## LaIr<sub>3</sub>Sc<sub>2</sub> (No. 191)
ML-DFT (r2SCAN) results
formation enthalpy: -0.9 eV atom⁻¹

## C<sub>14</sub>H<sub>14</sub>N<sub>2</sub>O<sub>6</sub>Sn (No. 15)
ML-r2SCAN and r2SCAN+rVV10 results
static ε<sub>r</sub>: 4.5

## TlBiS<sub>2</sub>(0001) grown on BaZrO<sub>3</sub>(100), fit 2
ML-r2SCAN+rVV10 with HSE06 band edges results
valence-band edge of TlBiS<sub>2</sub> above that of BaZrO<sub>3</sub>: 2.1 eV

## amorphous SiO2/HfO2 with an oxide layer of 50% La and 50% Te
ML-DFT (r2SCAN) results
remark: a learned potential made the glass; this method failed a lab check; the HfO2 is largely crystalline
threshold-voltage change (ΔV<sub>TH</sub>): -0.63 V

## a-Al<sub>0.8</sub>In<sub>0.2</sub>O<sub>1.5</sub>/InP insulator-semiconductor interface
ML-r2SCAN with hybrid band edges results
remark: a learned potential made the glass; this method failed a lab check
conduction band discontinuity (Al<sub>0.8</sub>In<sub>0.2</sub>O<sub>1.5</sub> minus InP): 1.5 eV

## CuAu(101) coating on AlN(11−20)
ML-r2SCAN+rVV10 with HSE06 band edges results
n-type Schottky barrier: 3.2 eV

## Rb<sub>2</sub>MoI<sub>2</sub>Br<sub>4</sub> (No. 12)
ML-hybrid DFT (HSE06) results
estimated E<sub>g</sub>: 1.0 eV

## FeSe<sub>2</sub>(010) grown on RbYS<sub>2</sub>(10-14)
ML-r2SCAN+rVV10 with HSE06 band edges results
valence-band edge of FeSe<sub>2</sub> above that of RbYS<sub>2</sub>: 0.9 eV

## ZnFeTi(TaO<sub>4</sub>)<sub>3</sub> (No. 161)
ML-r2SCAN+U results
modulus of rigidity (G): 83 GPa

## orthorhombic BiVO<sub>4</sub>(001)/Ca<sub>4</sub>Bi<sub>2</sub>O(001)
ML-r2SCAN+rVV10 results
remark: this method failed a lab check
ideal work of separation (W<sub>sep</sub>): 0.9 J/m2

## TaS<sub>2</sub> on an InAlP<sub>2</sub>(110) substrate
ML-r2SCAN with HSE06 band edges results
remark: this method failed a lab check
n-type Schottky barrier: 1.2 eV

## Mn<sub>5</sub>Ir<sub>4</sub>Ru<sub>3</sub>(201) slab (No. 35)
ML-DFT (r2SCAN) results
work function φ: 4.8 eV

## MgAg<sub>3</sub>Ge<sub>6</sub>Sb<sub>10</sub>(110) slab (No. 71)
ML-DFT (r2SCAN) results
work function φ: 4.6 eV

## NaZnGe (Imm2), (110) surface
an ML model of the study of adsorption in HSE06+D4 (starting from r2SCAN+rVV10's structures) results
HSE06-D4 adsorption energy of CO: -0.4 eV

## CoTa3C4 (R3), neutral C vacancy, C-rich
ML-DFT (r2SCAN) results
ΔE<sub>f</sub>: 0.0 eV

## Zn(0001) coating on rutile-structured TiO<sub>2</sub>(100)
ML-r2SCAN+rVV10 with HSE06 band edges results
n-type Schottky barrier: 0.3 eV

## amorphous Ge<sub>0.49</sub>Sb<sub>0.02</sub>Te<sub>0.49</sub>
ML-r2SCAN+D3 results
remark: a learned potential made the glass
formation energy: 0.1 eV atom⁻¹

## Sr<sub>2</sub>CaUN<sub>4</sub> (No. 42)
ML-DFT (r2SCAN) results
formation enthalpy: -1.3 eV atom⁻¹

## Ba<sub>7</sub>Ca<sub>22</sub>Ti<sub>7</sub>As<sub>28</sub>P (No. 2), 300 K
ML-DFT (r2SCAN) results
κ<sub>L</sub> (isotopically pure): 1.4 W m⁻¹ K⁻¹

## Al2Sn(YO3)2F2 (I41/amd), O on F's site
ML-hybrid DFT (HSE06) results
remark: further charges may be stable
(0/−) CTL above the VBM: 0.8 eV

## NaTaB3 (R-3m), (10-11) surface
ML-BEEF-vdW, on RPBE's structures results
BEEF-vdW hydrogen adsorption energy E<sub>ads</sub>: -0.8 eV

## SrBiO<sub>3</sub>(10-1) grown on Ba<sub>2</sub>SnO<sub>4</sub>(001)
ML-r2SCAN+rVV10 with HSE06 band edges results
valence-band edge of SrBiO<sub>3</sub> above that of Ba<sub>2</sub>SnO<sub>4</sub>: 1.3 eV

## Tl<sub>12</sub>Al<sub>17</sub>Si<sub>3</sub>O<sub>45</sub>N<sub>3</sub> (No. 1)
ML-DFT (r2SCAN) results
formation enthalpy: -2.3 eV atom⁻¹

## Sr<sub>2</sub>CrTaO<sub>6</sub> (No. 87)
ML-r2SCAN+U results
modulus of rigidity (G): 102 GPa